* hexagonal La10Si8O3(10-10) on top of cubic Ge(111), fit 3: ML-r2SCAN+rVV10 (remark: this method failed a lab check) ideal work of separation (W_sep) 1.99 J/m²